Approximate values: calculated results with some random noise added.

In the approximate r2SCAN with HSE06 band edges description of Bi on AlGaSb2(001) (remark: this method failed a lab check: a barrier's change between two contacts on one III–V crystal; this method failed a lab check: a barrier's change between two nitrides or other such compounds on Si or Ge), the electron barrier is 0.31 eV.
With approximate r2SCAN+rVV10, the unrelaxed work of separation for single-layer MoS2 in contact with Cu(110) is about 0.21 J/m².
If approximate r2SCAN+rVV10 with HSE06 band edges is used for a K2SiF6(110)/Co3O4(110) stack, the resulting conduction offset (film less substrate) is about 2.95 eV.
Turning to a film of MnSb(10-10) on Hf5Ge3(10-10), the approximate r2SCAN+rVV10 work of separation amounts to about 2.95 J/m².
If approximate HSE06+SOC is used for Sn for Si in plane 3 (site 1, with 4 Si as neighbours) at a contact of amorphous Ti0.50Si0.50 on Si, sample 14 (remark: the film changed), the resulting segregation energy from the bulk is about -0.32 eV.
For the electron barrier of Pm-3m Pd3Sn(110) on Fd-3m ZnAl2O4(110) (remark: this method failed a lab check: a barrier's change between two metals on one substrate), approximate r2SCAN+rVV10 with HSE06 band edges yields 3.07 eV.
